Task: estimate the ML-r²SCAN with HSE06 band edges result for Se on N's site in Ca3AlN3 (space group P21/c) (in the growth that favours it most) (remark: further charges may be stable).
Answer: E_form at the VBM (q = 0) 4.0 eV

Task: estimate the ML-r²SCAN with HSE06 band edges result for Al on B's site in Li2AlBS4 (space group I-4) (in the growth that favours it most) (remark: further charges may be stable).
Answer: E_form at the VBM (q = 0) 0.0 eV

Q: What does ML-r²SCAN with HSE06 band edges give for a vacancy on the Se sublattice in Ag1 F1 Ra1 Se1 (space group P4/nmm, tetragonal) (optimal growth conditions for forming the defect) (remark: further charges may be stable)?
A: The E_form at the VBM (q = 0) is 1.8 eV.

Task: estimate the ML-r²SCAN+rVV10 with HSE06 band edges result for interstitial H in PtS2 (space group P-3m1) (in the growth that favours it most) (remark: further charges may be stable).
Answer: E_form at the VBM (q = 0) 1.7 eV